{"compound": "rhombohedral Bi2CaZrO6", "space_group": "R3", "system": "at 300 K", "method": "ML-r2SCAN", "phononic thermal diffusivity [mm²/s]": 0.85}